Surrogate-model predictions

SiC, Y_int, q = +1, 4H | ML-predicted HSE06 | rate-limiting migration barrier 2.42 eV